Machine-learning estimates for materials that may not exist:

With ML-r²SCAN+rVV10, we obtain for the (100) surface of ice XI (H2O) (from the bulk band edges) an E_vac − E_VBM of 7.24 eV. Calculations on the (010) surface of BaBe(PO4)F in Cc (from the bulk band edges) with ML-r2SCAN yield an E_vac − E_VBM of 7.58 eV. Calculations on the (100) surface of Ca3In2O6 in C2/c, no. 15 (from the bulk band edges) with ML-HSE06 yield an E_vac − E_VBM of 5.71 eV. With ML-r2SCAN, we obtain for the (110) surface of YTaN4 in I41/a (from the bulk band edges) an E_vac − E_VBM of 4.96 eV. Calculations on the (0001) surface of Bi4SnTe7 in P-3m1, no. 164 (from the bulk band edges) with ML-r²SCAN+rVV10 yield an E_vac − E_VBM of 5.06 eV. Calculations on the (10-10) surface of Al2CaFe2O7 in R32, no. 155 (from the bulk band edges) with ML-r²SCAN+U yield an E_vac − E_VBM of 7.08 eV. Calculations on the (40-1) surface of LaN3Y2 in C2/m, no. 12 (from the bulk band edges) with ML-HSE06 yield an E_vac − E_VBM of 3.35 eV. Calculations on the (110) surface of LiS2Sb in Pnma, no. 62 (from the bulk band edges) with ML-HSE06 yield an E_vac − E_VBM of 5.91 eV. With ML-HSE06, we obtain for the (22-1) surface of GeHfO8Ti2 in C2, no. 5 (from the bulk band edges) an E_vac − E_VBM of 8.63 eV. With ML-HSE06, we obtain for the (100) surface of BiNbO4 in P213 (from the bulk band edges) an E_vac − E_VBM of 8.06 eV. Calculations on the (001) surface of O7P2Sr2 in Pnma, no. 62 (from the bulk band edges) with ML-HSE06 yield an E_vac − E_VBM of 7.19 eV. With ML-r²SCAN+rVV10, we obtain for the (010) surface of Mg4SSe3 in Pmn21, no. 31 (from the bulk band edges) an E_vac − E_VBM of 6.68 eV. Calculations on the (100) surface of InKO2 in Pbca, no. 61 (from the bulk band edges) with ML-HSE06 yield an E_vac − E_VBM of 5.78 eV. Calculations on the (-111) surface of RbOsO4F in P-1 (from the bulk band edges) with ML-HSE06 yield an E_vac − E_VBM of 8.46 eV. With ML-r2SCAN, we obtain for the (100) surface of Nb20O53W in P4/m, no. 83 (from the bulk band edges) an E_vac − E_VBM of 6.87 eV. With ML-HSE06, we obtain for the (100) surface of CrF16Ge3Tl4 in Fddd, no. 70 (from the bulk band edges) an E_vac − E_VBM of 5.80 eV. With ML-r2SCAN, we obtain for the (11-20) surface of AlLa3MgMnSe7Te in P63, no. 173 (from the bulk band edges) an E_vac − E_VBM of 4.19 eV. With ML-HSE06, we obtain for the (10-14) surface of Al3N4Sc in P63mc, no. 186 (from the bulk band edges) an E_vac − E_VBM of 5.83 eV. With ML-HSE06, we obtain for the (33-1) surface of As2La in Cc, no. 9 (from the bulk band edges) an E_vac − E_VBM of 4.26 eV. Calculations on the (010) surface of K2PdS2 in Immm (from the bulk band edges) with ML-r2SCAN yield an E_vac − E_VBM of 5.35 eV. With ML-r²SCAN+rVV10, we obtain for the (010) surface of La(H2AsO2)3·H2O in P-1 (from the bulk band edges) an E_vac − E_VBM of 6.57 eV. Calculations on the (010) surface of O5Sn2W in Cmcm, no. 63 (from the bulk band edges) with ML-r2SCAN yield an E_vac − E_VBM of 5.35 eV. Calculations on the (010) surface of As9S7 in P1, no. 1 (from the bulk band edges) with ML-r²SCAN+rVV10 yield an E_vac − E_VBM of 5.71 eV. Calculations on the (010) surface of Br6SbTl3 in P21/c, no. 14 (from the bulk band edges) with ML-r²SCAN+rVV10 yield an E_vac − E_VBM of 5.83 eV.